Estimated by a model fitted to DFT

Task: estimate the estimated r²SCAN+rVV10 result for Ir(001) on NbN(001) (rock salt structure) (remark: this method has passed no lab check, and failed one on pairs that react).
Answer: reversible work per unit area to separate the interface into two free surfaces 4.2 J m-2